Surrogate-model predictions for possibly hypothetical materials (not simulated directly).

| Compound | Symmetry | System | Theory | Remark | Result |
|---|---|---|---|---|---|
| non-crystalline S₄₃Te₃₉Sb₁₈ | - | - | ML-r2SCAN | a learned potential made the glass | static dielectric constant 27 |
| non-crystalline ZnO–GeO₂–SnO₂–In₂O₃ (63.3 mol% ZnO, 24.5 mol% GeO₂, 10.2 mol% SnO₂, 2 mol% In₂O₃) | - | - | ML-r²SCAN+rVV10 | a learned potential made the glass | density 5.5 g/cm³ |
| yttrium molybdate | Pba2, No. 32 | N_O defect | ML-HSE06 | further charges may be stable | transition level above valence band (0/-1) 2.3 eV |
| YBiTe₃ (yttrium bismuth telluride) | R3m, No. 160 | - | ML-r²SCAN+rVV10, with PBEsol's ε∞ | - | static permittivity 34 |